| Compound | Symmetry | Method | K0 [GPa] |
|---|---|---|---|
| Ba2InTiSe5 | P1 | ML-r2SCAN+rVV10 | 38 |